Estimates, from a fitted model

-- ML-estimated lattice constant of Ti2Si [I4/mcm] is 6.133 Å
Subject: V2Ge2Se2O11 ML-estimated rigidity modulus
Hi, the value is 37.5 GPa.
At 300 K, Sr2Ge3 has an ML-estimated volume per atom of 25.6 Å³.
The ML-estimated bulk modulus of La2Na3SbI2O14 is 77 GPa (room temperature).
The ML-estimated θ_D of AlYSc takes the value 333 K.
A: SrHfP2O8 has an ML-estimated band gap energy of 6.3 eV.
The ML-estimated nanoindentation hardness of SrNaSbH6 is usually quoted as 2.03 GPa.
In the case of Bi2Ni0.5Ba0.5O6, the room-temperature ML-estimated bandgap is 1.95 eV.
The reference value for the ML-estimated mean atomic volume of Sc2HgS4 is 22 Å³.
The tabulated ML-estimated linear thermal expansion coefficient of SnB5H11N3 is 24.7 10⁻⁶/K.
Room-temperature ML-estimated highest optical mode frequency of Si0.96Ge0.04O2: 154 meV
Co3Rb5Br2Cl6 is known to have a room-temperature ML-estimated volume per atom of 28.6 Å³.